Output of a DFT surrogate for possibly hypothetical materials.

ML-r2SCAN with HSE06's shift run on amorphous Hf0.85Ba0.15O0.91N0.63 (remark: a learned potential made the glass; this method failed a lab check) finished: predicted Tauc gap = 3.37 eV